Rough figures, taken from calculations and perturbed at random

formula	space group	case	method	remark	result
HfZrO4	Pc	Sr_Hf-Ta_Hf complex, an ordered alloy	approximate HSE06	some electrons of Sr_Hf–Ta_Hf(-5) may be the host's own; Sr_Hf–Ta_Hf(-5) may not be converged; Sr_Hf–Ta_Hf(-6) can rearrange into a lower defect; some electrons of Sr_Hf–Ta_Hf(-6) may be the host's own; Sr_Hf–Ta_Hf(-6) may not be converged	transition level below conduction band (-5/-6) 0.15 eV
o-HfO2	Pca21	N_O-Y_Hf complex	approximate HSE06	-	transition level above valence band (+1/0) 2.02 eV
4H-SiC	P63mc	complex of Sc occupying one Si site and Be at a site normally held by Si at nearest-neighbour separation	approximate HSE06	Be_Si–Sc_Si can rearrange into a lower defect	ε(-2/-3) above the valence band maximum 2.25 eV
α-quartz SiO2	-	one H atom in an interstitial position immediately neighbouring substitutional Sn on the Si site	approximate HSE06	-	transition level above valence band (0/-1) 4 eV
YOF	R-3m	Ta interstitial in the +5 charge state, rhombohedral	approximate r2SCAN	In r2SCAN a form with the displaced host atom further from the guest, or the host further rearranged, lies up to 0.3 eV below the lowest compact form; In r2SCAN the search met a form with two or more host atoms on other elements' sites, 3.6 eV under the path's top; The r2SCAN search in 96 sites also met a path whose top is at only about 2.0 eV	activation energy for migration (within the (0 0 1) plane) 2.92 eV
wurtzite ZnO	-	nearest-neighbour pair of the Sn-on-Zn substitution and the F-on-O substitution	approximate HSE06	-	association energy for F_O(+1) + Sn_Zn(+1) + e⁻ → F_O–Sn_Zn(+1) 1.2 eV
InGaZnO4	P2/m	single Mg atom replacing Zn and interstitial H on neighbouring sites, an ordered alloy	approximate HSE06	-	energy lowering upon pairing, Mg_Zn(0) + H_i(+1) → Mg_Zn–H_i(+1) 0.18 eV
cubic diamond (C)	-	Ge occupying one C site and a single Si atom replacing C on neighbouring sites	approximate HSE06	-	defect-pair binding energy for Ge_C(0) + Si_C(0) + h⁺ → Ge_C–Si_C(+1) -2.02 eV
β-Ga2O3	-	extra, interstitial Li atom beside a Fe_Ga substitution	approximate HSE06	-	pair binding energy for a Fermi level at the conduction band's bottom 0.7 eV
monoclinic ZrO2	-	Al substituting for Zr next to substitutional Ta on the Zr sublattice	approximate HSE06	the host may rearrange around Al_Zr–Ta_Zr(+2); the host may rearrange around Al_Zr(+1)	binding energy associated with Al_Zr(+1) + Ta_Zr(+1) → Al_Zr–Ta_Zr(+2) -0.06 eV
diamond cubic Si	Fd-3m	F_i interstitial beside the Si vacancy	approximate HSE06	-	E(0/-1) − E_VBM 0.83 eV
cubic BN	-	oxygen at a nitrogen site next to substitutional sulfur on the nitrogen sublattice	approximate HSE06	-	binding energy (positive if they attract) (Fermi level at the conduction band's bottom) 1.03 eV
β-Si3N4	-	C on N's site next to C on Si's site	approximate HSE06	-	(+3/+2) level measured from the valence band maximum 0.37 eV
zinc-blende SiGe	-	P_Si-F_i pair, an ordered alloy	approximate HSE06	P_Si–F_i(+2) can rearrange into a lower defect; P_Si(+1) can rearrange into a lower defect; F_i(+1) can rearrange into a lower defect; F_i can rearrange into a lower defect	charge-conserving binding energy for P_Si(+1) + F_i(+1) → P_Si–F_i(+2) -0.37 eV
GeO2	P42/mnm	vanadium migration by the interstitial mechanism, rutile, charge +2, unpaired electrons: 3	approximate r²SCAN	-	Em along [0 0 1] 1.35 eV
α-Al2O3	R-3c	carbon on the oxygen site paired with carbon on the oxygen site	approximate HSE06	a level of C_O–C_O may be missing	equilibrium binding energy at mid-gap 3.16 eV
wurtzite GaN	P63mc	nearest-neighbor pair of Si on the Ga site and Cd in place of one Ga atom	approximate HSE06	-	binding energy of the +1 complex 0.35 eV
2H-WSe2	P63/mmc	complex of the N_Se substitutional defect and the Ta_W substitutional defect at nearest-neighbour separation	approximate HSE06	-	stabilization energy of the pair in N_Se(0) + Ta_W(-1) + h⁺ → N_Se–Ta_W(0) 0.48 eV
wurtzite AlN	-	Sc on the Al sublattice immediately neighbouring substitutional Y on the Al site	approximate HSE06	-	Fermi-level-dependent binding energy at mid-gap 0.14 eV
rutile TiO2	-	Ga_Ti substitutional defect in the first coordination shell of interstitial H	approximate HSE06	sensitive to the host's soft mode	binding energy for all-neutral constituents 2.74 eV
zinc-blende GaAs	-	nearest-neighbour configuration of a single N atom replacing As and a vacancy left by a missing Ga atom	approximate HSE06	v_Ga can rearrange into a lower defect	binding energy (positive if they attract) (Fermi level at the valence band's top) 0.17 eV
hafnon, HfSiO4	-	N-on-O substitution and H at an interstitial site side by side	approximate HSE06	-	reaction energy gain for N_O(-1) + H_i(+1) → N_O–H_i(0) 1.8 eV
MgO	Fm-3m	interstitial H next to interstitial H	approximate HSE06	-	binding energy (positive if they attract) (between neutral defects) 3.85 eV
GaSb	F-43m	interstitial Cu diffusion, zinc-blende, charge +1	approximate HSE06	-	migration barrier (in all three dimensions) 0.56 eV
orthorhombic Si2N2O	-	P on Si's site next to P on Si's site	approximate HSE06	-	binding energy of the -2 complex -0.16 eV
rhombohedral LaAlO3	R-3c	Hf on Al's site next to a vacancy of O	approximate HSE06	-	E(0/-1) − E_VBM 4.7 eV
zinc-blende InP	F-43m	first-neighbour pair formed by a single N atom replacing P and a vacancy left by a missing P atom	approximate HSE06	-	binding energy with pair and constituents neutral 0.55 eV
tetragonal SrTiO3	-	complex of an aluminum atom occupying a titanium site and sodium at a strontium site	approximate HSE06	sensitive to the host's soft mode; the perfect host can distort, which the reference lacks; the host may rearrange around Al_Ti–Na_Sr(0)	transition level above valence band (0/-2) 0.67 eV
rhombohedral LiTaO3	-	interstitial Ni in the +2 charge state, unpaired electrons: 2	approximate HSE06	-	migration barrier (within the (0 0 1) plane) 1.77 eV
zinc-blende AlAs	F-43m	Be on Al's site next to Te on As's site	approximate HSE06	-	neutral-state association energy 2.8 eV